| crystal | symmetry | system | functional | remark | result |
|---|---|---|---|---|---|
| BaHf$_{0.75}$Ti$_{0.25}$O$_{3}$/LaScO$_{3}$ heterostructure, coherently strained to (001)-oriented LaYO$_{3}$ | - | - | an ML model of a dielectric-dependent hybrid+SOC | this method failed a lab check | barrier height for electrons going from BaHf$_{0.75}$Ti$_{0.25}$O$_{3}$ to LaScO$_{3}$ 1.77 eV |
| Co$_{4}$Pt | R$\bar{3}$m, No. 166 | (201) surface | ML-r²SCAN | - | work function φ 4.93 eV |